Surrogate-model predictions

At the surrogate r2SCAN+rVV10 level, a film of Pm-3m SrTl(111) on Pm-3m YZn(111) shows a work of separation per unit area of 1.81 J/m².
At the surrogate r2SCAN+rVV10 level, Pm-3n Cr3Si(111) on P-3m1 SiTe2(0001) shows a work of separation per unit area of 3.31 J/m².
According to surrogate r2SCAN+rVV10, Fm-3m HfB12(111) on Fm-3m NdN(100) (remark: this method failed a lab check: work of separation) has a work of separation per unit area of 2.46 J/m².
According to surrogate r2SCAN+rVV10, a film of Pm-3m BaSnO<sub>3</sub>(100) on P-4m2 HgCdTe<sub>2</sub>(001) [zincblende (100)] has a work of separation per unit area of 0.49 J/m².
According to surrogate r2SCAN+rVV10, a film of Cmcm InI(010) on P4<sub>1</sub>2<sub>1</sub>2 SiO<sub>2</sub>(100) has a work of separation per unit area of 1.43 J/m².
According to surrogate r2SCAN+rVV10, Pt-terminated PtCoO<sub>2</sub>(0001) (delafossite type) with an Al<sub>3</sub>Sc(111) overlayer (remark: this method has passed no lab check, and failed one on pairs that react) has an interface separation energy of 5.89 J/m².
According to surrogate r2SCAN+rVV10, Pnma ScAlO3(001) on F-43m CdS(110) has a work of separation per unit area of 0.77 J/m².
At the surrogate r2SCAN+rVV10 level, a film of Fm-3m Ag(100) on Fm-3m Cu(110) shows a work of separation per unit area of 2.5 J/m².
At the surrogate r2SCAN+rVV10 level, a film of R-3m Th<sub>3</sub>N<sub>4</sub>(0001) on P-3m1 La<sub>2</sub>O<sub>3</sub>(0001) shows a work of separation per unit area of 2.23 J/m².
According to surrogate r2SCAN+rVV10, a film of Pm-3m AuZn(110) on R-3m TlBiTe<sub>2</sub>(0001) (remark: this method failed a lab check: work of separation) has a work of separation per unit area of 0.65 J/m².
According to surrogate r2SCAN+rVV10, a film of Fm-3m ThN(100) on C2/m NbSb<sub>2</sub>(10-1) has a work of separation per unit area of 1.74 J/m².
According to surrogate r2SCAN+rVV10, a film of P2<sub>1</sub>/c Ca<sub>3</sub>WO<sub>6</sub>(001) on Pm-3m Na<sub>3</sub>OCl(100) has a work of separation per unit area of 1.15 J/m².
At the surrogate r2SCAN+rVV10 level, P21/c Co2Al9(011) on Pm-3m NdZn(110) shows a work of separation per unit area of 2.37 J/m².
At the surrogate r2SCAN+rVV10 level, a film of Pm-3m HfRu(100) on Cmcm AgCuS(100) (remark: this method failed a lab check: work of separation) shows a work of separation per unit area of 2.98 J/m².
At the surrogate r2SCAN+rVV10 level, a film of P-6m2 WC(10-10) on C2/m TiO(20-1) shows a work of separation per unit area of 4.93 J/m².
According to surrogate r2SCAN+rVV10, P63mc MoN(10-10) on F-43m AlP(110) (remark: this method failed a lab check: work of separation) has a work of separation per unit area of 2.54 J/m².